Calculated results with some random noise added

At the approximate HSE06 level, yttrium on the hafnium site beside tantalum in place of one hafnium atom in HfO2 (Pca21) shows a pair binding energy at total charge +1 of -0.12 eV. At the approximate HSE06 level, the Al_Si-Au_Si pair in silicon shows a binding energy (positive if they attract) (Al_Si(-1) + Au_Si(-1) → Al_Si–Au_Si(-2)) of -0.07 eV. According to approximate HSE06, Ca on Al's site next to a vacancy of Al in α-Al2O3 (remark: Ca_Al–v_Al(-4) may not be converged; Ca_Al–v_Al can rearrange into a lower defect) has a -3/-4 level relative to the VBM of 2.24 eV.